Calculated results with some random noise added

| Formula | System | Method | Pair binding energy (Ca_Hf[2-] + H_i[1+] -> (Ca_Hf-H_i)[1-], positive if bound) [eV] |
|---|---|---|---|
| monoclinic hafnia | complex of interstitial hydrogen and calcium incorporated on the hafnium sublattice (H_i–Ca_Hf) | approximate HSE06 | 1.1 |